{"compound": "interface of InGaAs (50% In) with AlGaAs (31.25% Al) on a (001) InP substrate", "method": "ML-HSE06 with spin–orbit coupling", "remark": "this method failed a lab check", "band offset VBM(first layer) − VBM(second layer) [eV]": 0.0}
{"compound": "interface of InGaP (50% In) with Hg0.5Zn0.4375Cd0.0625S on a (001) ZnSe substrate", "method": "ML-HSE06 with spin–orbit coupling", "remark": "this method failed a lab check", "band offset VBM(first layer) − VBM(second layer) [eV]": 0.5}
{"compound": "interface of InAs with In0.0625Al0.75Ga0.1875As on a (0001) GaN substrate", "method": "ML-HSE06 with spin–orbit coupling", "remark": "this method failed a lab check", "band offset VBM(first layer) − VBM(second layer) [eV]": 0.7}
{"compound": "interface of In0.125Al0.25Ga0.625As0.25P0.25Sb0.5 with Al0.75Ga0.25As0.0625P0.9375 on a (001) InP substrate", "method": "ML-HSE06 with spin–orbit coupling", "remark": "this method failed a lab check", "band offset VBM(first layer) − VBM(second layer) [eV]": 0.7}
{"compound": "Hg0.6875Mg0.3125Se0.1875Te0.8125/InSb on CdTe(001)", "method": "ML-HSE06 with spin–orbit coupling", "remark": "this method failed a lab check", "band offset VBM(first layer) − VBM(second layer) [eV]": -0.5}
{"compound": "interface of ZnCdSe (87.5% Zn) with InAlAs (75% In) on a (001) ZnSe0.9375Te0.0625 substrate", "method": "ML-HSE06 with spin–orbit coupling", "remark": "this method failed a lab check", "band offset VBM(first layer) − VBM(second layer) [eV]": -1.0}
{"compound": "interface of GaAsSb (87.5% Sb) with GaAsP (18.75% P) on a (110) GaAs substrate", "method": "ML-HSE06 with spin–orbit coupling", "remark": "this method failed a lab check", "band offset VBM(first layer) − VBM(second layer) [eV]": 1.1}
{"compound": "interface of Al0.125Ga0.875As0.5P0.5 with Al0.4375Ga0.5625As0.75Sb0.25 on a (001) GaAs substrate", "method": "ML-HSE06 with spin–orbit coupling", "remark": "this method failed a lab check", "band offset VBM(first layer) − VBM(second layer) [eV]": -0.4}
{"compound": "In0.125Al0.125Ga0.75As0.375Sb0.625/In0.5Al0.5As0.875Sb0.125 on GaSb(001)", "method": "ML-HSE06 with spin–orbit coupling", "remark": "this method failed a lab check", "band offset VBM(first layer) − VBM(second layer) [eV]": 0.4}
{"compound": "interface of GaAs with Zn0.5Mg0.5S0.5Se0.5 on a (001) In0.4375Ga0.5625P substrate", "method": "ML-HSE06 with spin–orbit coupling", "remark": "this method failed a lab check", "band offset VBM(first layer) − VBM(second layer) [eV]": 1.6}
{"compound": "interface of InGaSb (12.5% In) with Al0.3125Ga0.6875As0.375Sb0.625 on a (001) In0.375Al0.625As substrate", "method": "ML-HSE06 with spin–orbit coupling", "remark": "this method failed a lab check", "band offset VBM(first layer) − VBM(second layer) [eV]": 0.5}
{"compound": "interface of AlGaAs (6.25% Al) with GaAsSb (18.75% Sb) on a (001) GaAs substrate", "method": "ML-HSE06 with spin–orbit coupling", "remark": "this method failed a lab check", "band offset VBM(first layer) − VBM(second layer) [eV]": -0.3}
{"compound": "interface of InAsP (68.75% P) with Ge on a (001) Si0.25Ge0.75 substrate", "method": "ML-HSE06 with spin–orbit coupling", "remark": "this method failed a lab check", "band offset VBM(first layer) − VBM(second layer) [eV]": -0.6}
{"compound": "interface of HgCdSe (12.5% Hg) with InGaSb (6.25% In) on a (110) AlSb substrate", "method": "ML-HSE06 with spin–orbit coupling", "remark": "this method failed a lab check", "band offset VBM(first layer) − VBM(second layer) [eV]": -1.3}
{"compound": "interface of Zn0.125Cd0.5Mg0.375S0.4375Se0.5625 with GaAsSb (43.75% Sb) on a (110) GaAs substrate", "method": "ML-HSE06 with spin–orbit coupling", "remark": "this method failed a lab check", "band offset VBM(first layer) − VBM(second layer) [eV]": -1.9}
{"compound": "interface of ZnSeTe (31.25% Te) with In0.125Al0.0625Ga0.8125As0.75P0.25 on a (110) GaAs substrate", "method": "ML-HSE06 with spin–orbit coupling", "remark": "this method failed a lab check", "band offset VBM(first layer) − VBM(second layer) [eV]": -0.3}
{"compound": "interface of In0.5Ga0.5As0.25P0.75 with GaAs on a (110) Ge substrate", "method": "ML-HSE06 with spin–orbit coupling", "remark": "this method failed a lab check", "band offset VBM(first layer) − VBM(second layer) [eV]": -0.3}
{"compound": "interface of CdMgS (18.75% Cd) with GaAs on a (001) InP substrate", "method": "ML-HSE06 with spin–orbit coupling", "remark": "this method failed a lab check", "band offset VBM(first layer) − VBM(second layer) [eV]": -2.1}
{"compound": "interface of HgCdSe (37.5% Hg) with CdSeTe (25% Te) on a (001) ZnTe substrate", "method": "ML-HSE06 with spin–orbit coupling", "remark": "this method failed a lab check", "band offset VBM(first layer) − VBM(second layer) [eV]": -0.1}
{"compound": "interface of Si0.03125Ge0.875Sn0.09375 with SiGe (46.875% Ge) on a (001) Si0.5Ge0.5 substrate", "method": "ML-HSE06 with spin–orbit coupling", "remark": "this method failed a lab check", "band offset VBM(first layer) − VBM(second layer) [eV]": 0.7}
{"compound": "interface of HgCdS (18.75% Hg) with InAlP (87.5% In) on a (001) GaAs substrate", "method": "ML-HSE06 with spin–orbit coupling", "remark": "this method failed a lab check", "band offset VBM(first layer) − VBM(second layer) [eV]": -0.7}
{"compound": "interface of InP with InGaAs (93.75% In) on a (001) GaSb substrate", "method": "ML-HSE06 with spin–orbit coupling", "remark": "this method failed a lab check", "band offset VBM(first layer) − VBM(second layer) [eV]": -0.3}
{"compound": "interface of GaAsP (18.75% P) with InAlP (75% In) on a (110) InP substrate", "method": "ML-HSE06 with spin–orbit coupling", "remark": "this method failed a lab check", "band offset VBM(first layer) − VBM(second layer) [eV]": 0.6}
{"compound": "interface of InAlAs (75% In) with InP on a (110) InP substrate", "method": "ML-HSE06 with spin–orbit coupling", "remark": "this method failed a lab check", "band offset VBM(first layer) − VBM(second layer) [eV]": 0.4}